Rough figures, taken from calculations and perturbed at random

formula  space group  system  theory  E(0/2−) - E_VBM [eV]
h-BN  P63/mmc  Mg on B's site next to interstitial H  approximate HSE06  5.34